At the ML-DFT-r2SCAN level, a-SiAlNaOx (Si:Al:Na = 53:35:12) (remark: a learned potential made the glass) shows a static k value of 5.4.

At the ML-DFT-r2SCAN level, the (121) surface plane of orthorhombic calcium dihydride (Pbca) shows an ionization potential of 5.0 eV.

According to ML-r²SCAN and r²SCAN+rVV10, monoclinic Mg₂Be₁₂Cd₅Te₁₈S (C2) has an ion-clamped dielectric constant of 6.8.

According to ML-DFT-r2SCAN, K2ZnGeTe4 (I-42m) has a direction-averaged phonon thermal conductivity of the isotopically pure crystal at 300 K from the Boltzmann transport equation with r2SCAN of 1.2 W m-1 K-1.

According to ML-r²SCAN+rVV10, CoSn₂ (100) (I4/mcm) on an AlInAs₂ (100) (P4̄m2) [zincblende (110)] substrate, coincidence cell 3 (remark: this method failed a lab check) has a work of separation of 0.9 J/m2.

At the ML-r²SCAN+rVV10 level, a-Si₀.₆₈₁C₀.₃₁₉:H (6 at.% H, 2.535 g/cm3) (remark: a learned potential made the glass) shows a formation energy per atom of 0.2 eV/atom.

At the ML-HSE06+SOC level, InAsSb (Sb fraction 0.0625)/In₀.₅Al₀.₅As₀.₈₇₅Sb₀.₁₂₅ on InP(001) (remark: this method failed a lab check) shows an E_v(InAs₀.₉₃₇₅Sb₀.₀₆₂₅) - E_v(In₀.₅Al₀.₅As₀.₈₇₅Sb₀.₁₂₅) of 0.3 eV.

According to ML-DFT-r2SCAN, the (110) surface of YMo3 (Imma) has a surface energy γ of 2.1 J/m2.

At the ML-r²SCAN+rVV10 with HSE06 band edges level, I-43m Pd16S7(110) on F-43m ZrCoBi(110) (remark: this method failed a lab check) shows an n-SBH of 0.6 eV.

At the ML-r²SCAN+rVV10 with HSE06 band edges level, Fdd2 Sr3As4(110) on Fm-3m Cs2SnCl6(110) shows an E_v(Sr₃As₄) - E_v(Cs₂SnCl₆) of 3.4 eV.

At the ML-DFT-r2SCAN level, the (112) surface plane of orthorhombic UNi₅Si₃ (Pnma) shows an electron work function of 4.3 eV.

According to ML-r²SCAN+rVV10, a-Pt–Sb–Te (24 at.% Pt, 33 at.% Sb and 43 at.% Te) (remark: a learned potential made the glass) has a ρ of 7.5 g/cm³.

At the ML-r²SCAN+rVV10 with HSE06 band edges level, the KBr (100) (Fm3̄m)/Si (100) (Fd3̄m) interface shows an E_v(KBr) - E_v(Si) of -3.1 eV.

According to ML-DFT-r2SCAN, orthorhombic Ba₂Sr₂BeO₅ (Immm) has an ε_elec from r2SCAN of 3.7.

At the ML-r²SCAN+rVV10 level, trigonal Sc₂V₂Ge₂S₇ (P3̄m1) shows an orientation-averaged linear expansion coefficient α(300 K) of 12 ×10⁻⁶ K⁻¹.

At the ML-DFT-r2SCAN level, largely disordered HfIr in contact with a-Al₂O₃ (remark: a learned potential made the glass) shows a work of separation with slabs frozen at the interface geometry of 4.0 J/m2.

According to ML-DFT-HSE06, triclinic Na₂Ni₇O₁₄ (P1̄) has an ion-clamped dielectric constant of 5.8.

According to ML-r²SCAN and r²SCAN+rVV10, tetragonal mercury thioindate (I4̄) has a static dielectric constant of 12.

At the ML-r²SCAN+rVV10 with HSE06 band edges level, the SrMg₂Bi₂ (0001) (P3̄m1)/KPrTe₂ (0001) (R3̄m) interface (remark: 4f levels left out) shows an E_v(SrMg₂Bi₂) - E_v(KPrTe₂) of 0.6 eV.

At the ML-DFT-r2SCAN level, hexagonal K₃YSi₂O₇ (P6₃/mcm) (calculated at 300 K) shows an isotopically pure lattice thermal conductivity of 1.5 W m-1 K-1.

At the ML-DFT-r2SCAN level, the Pd–Sc antisite pair in hexagonal ScPdAs (P6̄2m) (charge: 0) shows a swap energy ΔE_swap for two nearby atoms of 2.4 eV.

At the ML-r²SCAN+rVV10 level, a-Ta–Sn–S (64 at.% Ta, 31 at.% Sn and 5 at.% S) (remark: a learned potential made the glass) shows a ρ of 13.0 g/cm³.

According to ML-DFT-HSE06, a-As–Te–Se–S (40 at.% As, 16 at.% Te, 36 at.% Se and 8 at.% S) (remark: a learned potential made the glass) has a predicted bandgap without tail states of 1.9 eV.

At the ML-r²SCAN+rVV10 level, the (10-14) surface of RaAs2O4 (R-3c) shows a surface energy γ of 0.3 J/m2.

At the ML-r²SCAN+rVV10 with HSE06 band edges level, the InSe (0001) (P6̄m2)/Sb₂Te₂Se (0001) (R3̄m) interface shows an E_v(InSe) - E_v(Sb₂Te₂Se) of -0.8 eV.

At the ML-DFT-r2SCAN level, tetragonal Ce₂WC₂ (P4₂/mnm) shows a predicted bandgap energy of 0.0 eV.

According to ML-r²SCAN+rVV10, monoclinic K₂BiAsTe₄ (P2/m) has a predicted bandgap energy of 1.1 eV.

At the ML-DFT-r2SCAN level, trigonal Co₅Rh₆Ge (P3̄m1) shows a predicted bandgap energy of 0.0 eV.

At the ML-r²SCAN+rVV10 with HSE06 band edges level, the CoSn (101̄0) (P6/mmm)/LiF (100) (Fm3̄m) contact (remark: this method failed a lab check) shows an n-SBH of 5.4 eV.

According to ML-r²SCAN+rVV10 with HSE06 band edges, single-layer SnSe/As (0001) (remark: this method failed a lab check) has an n-SBH of 1.0 eV.

According to ML-DFT-r2SCAN, SrGa6Bi7Pt2 (Immm) has an intrinsic resistivity at 300 K of 99 μΩ-cm.

According to ML-DFT-r2SCAN, the (001) surface plane of orthorhombic CuSO₃ (Pnma) (from the bulk band edges) has an ionization potential of 6.2 eV.